These calculated values have been blurred a little, so none is exact.

With exchange and correlation described by approximate r2SCAN, the migration barrier in all three dimensions for migration of the H interstitial in S1 Zn1 (F-43m, #216, zinc-blende, q=-1) is about 1.13 eV.
Using approximate HSE06, we find that the migration barrier in all three dimensions for vacancy-mediated Se diffusion on the As sublattice in As1 B1 (F-43m, #216, zinc-blende, q=0) (remark: In r2SCAN the search met a form with two or more host atoms on other elements' sites, 4.9 eV under the path's top; The r2SCAN search in 64 sites also met a path whose top is at only about 6.1 eV; The program warned of unstable_filling at the lowest form or on the highest hop, so an electronic state may not be the lowest; At the highest saddle the closed shell isn't the lowest electronic state) is about 7.02 eV.
In approximate HSE06, the migration barrier in all three dimensions associated with W migration by the interstitial mechanism in InP (F-43m, zinc-blende, charge +1, unpaired electrons: 1) (remark: The search reached its limit of time before it had tried every likely hop, so a lower path is likelier than usual; If the spin changes on the way, to 3 unpaired electrons, the barrier in r2SCAN could be as low as 0.95 eV; If the spin changes on the way, to 3 unpaired electrons, the barrier in HSE06 could be as low as 0.78 eV) is 0.85 eV.
What does approximate r2SCAN give for the migration barrier E_m in the [0 1 0] direction of migration of the In interstitial in Ga2 O3 (C2/m, #12, β-phase, q=+3) (remark: In r2SCAN a form with the displaced host atom further from the guest, or the host further rearranged, lies up to 0.2 eV below the lowest compact form)? 0.82 eV.
Based on approximate r2SCAN, the migration barrier in all three dimensions for Ar migration by the interstitial mechanism in BAs (F-43m, zinc-blende, charge 0) is estimated at about 1.67 eV.
With exchange and correlation described by approximate HSE06, the migration barrier in all three dimensions for vacancy-mediated S diffusion on the O sublattice in Mg1 O1 (q=0) is 4.27 eV.
Approximate r2SCAN | vacancy-mediated Zn diffusion on the Al sublattice in Al | migration barrier in all three dimensions | about 1.06 eV
Entry for vacancy-mediated vanadium diffusion on the Au sublattice in Au: approximate r2SCAN migration barrier in all three dimensions = 1.0 eV.
The migration barrier E_m in the [1 0 0] direction that approximate HSE06 assigns to migration of the W interstitial in Hf1 O2 (Pca21, #29, polar orthorhombic, q=+2) is about 2.9 eV.
Method: approximate r2SCAN; property: migration barrier in all three dimensions; structure: migration of the Br interstitial in In2 O3 (Ia-3, #206, bixbyite, q=+1); value: about 1.15 eV.
Q: What is the approximate r2SCAN migration barrier in all three dimensions for migration of the Al interstitial in Ca1 F2 (Fm-3m, #225, fluorite-type, q=+3) (remark: 2 of the search's elastic bands or relaxations gave no result, which could hide a lower path)? A: 2.04 eV.
For reference, the approximate HSE06 migration barrier E_m in the [0 1 0] direction for migration of the Co interstitial in Ga1 In1 O4 Zn1 (P2/m, #10, ordered crystalline, q=+2, unpaired electrons: 3) is 0.38 eV.
For the migration barrier in all three dimensions for Fe migration by the interstitial mechanism in In2O3 (Ia-3, bixbyite, charge +3, unpaired electrons: 5), the approximate r2SCAN value is 0.86 eV.
Result for Hf migration by the interstitial mechanism in LiTaO3 (R3c, rhombohedral, charge +4), approximate HSE06 level, migration barrier within the (0 0 1) plane: 4.2 eV.
The table lists the approximate HSE06 migration barrier in all three dimensions for migration of the Sn interstitial in Mg1 O1 (q=+4) as 3.09 eV.
The entry for F migration by the interstitial mechanism in LaAlO3 (R-3c, rhombohedral, charge +1) (remark: r2SCAN's barrier changed by +0.34 eV from the smaller supercell to the larger, so it may not be converged in the cell's size; At the highest saddle the closed shell isn't the lowest electronic state) records the approximate r2SCAN migration barrier within the (0 0 1) plane as about 2.2 eV.
We report the approximate HSE06 migration barrier E_m in the [0 0 1] direction for migration of the Co interstitial in Hf1 O4 Si1 (I41/amd, #141, zircon-type, q=+1, unpaired electrons: 2) (remark: By the program's test, r2SCAN's top is a crossing of two electronic states, and not a smooth saddle) as about 0.3 eV.
Density functional theory with approximate HSE06 puts the migration barrier within the (0 0 1) plane for migration of the Mo interstitial in C1 Si1 (P63mc, #186, 4H, q=+1, unpaired electrons: 1) at about 3.68 eV.
